ML estimates for possibly hypothetical materials.

We ran ML-r2SCAN meta-GGA on tetragonal SrSnO2 (P4mm) and found that its high-frequency relative permittivity is 5.62.
We ran ML-HSE06 hybrid DFT on triclinic Ca3SnGe2(BO3)6 (P-1) and found that its high-frequency relative permittivity is 3.00.